Machine-learning estimates for real and hypothetical materials (not first-principles results).

Task: estimate the ML-r2SCAN meta-GGA result for Co3 Ga6 Mg3 Zr1 (No. 146).
Answer: plasma frequency 2.35 eV

Task: estimate the ML-r2SCAN with HSE06 band edges result for Lu3Si5 on AlGaN2(10-10) (remark: this method failed a lab check).
Answer: electron barrier 1.54 eV